Estimates, from a fitted model

Table. ML-estimated fundamental band gap [eV].
BaNiS0.7Se0.3O | 0.90
Sr2V3S5O18 | 2.39
Sc2HgSe4 | 1.01
CeHoS3 | 1.31
CuFe2S2.2Se0.8 | 0.45
SrPd(IO3)4 | 1.91
BaYb1.94Nd0.06Co2O7 (P42/mnm) | 1.78
monoclinic TlHgInO3 (Cc) | 2.21
KCeGeS4 | 2.57
SO | 3.51
MgS0.26O0.74 | 5.94
Sm2Sn1.8Co0.2O7 | 3.68
Ca0.99Cd0.01F2 | 10.98
Zn3SbN | 0.54
tetragonal AgInSe4Si (I-4) | 2.17
BiZnAsO | 0.66
Cs2CoS1.75Se0.25 | 2.08
Ca0.98Pb0.02SnO3 | 4.41
CuPtAsSe2 | 0.57
orthorhombic Sr2Fe0.5Ga1.5O5 (Ima2) | 2.88
Li3GaP2O8 | 6.85
Cu1.5Ag0.5ZnSnS4 | 1.49
NiNa1.9Li0.1O2 | 1.98
C4Cl4O10Zr | 4.93